Machine-learning estimates, not calculations

[ML-r²SCAN+rVV10] MnTiO₃(01-12) with a Ni(100) overlayer (remark: this method failed a lab check: work of separation): separation work = 1.64 J/m2